Properties predicted by machine learning for known or invented materials (not first-principles results).

Al₂Ga₃Br₅O₅ [I4/mmm, No. 139] | ML-r2SCAN+rVV10 shifted to the HSE06 gap | refractive index along the c axis at 589 nm: 1.84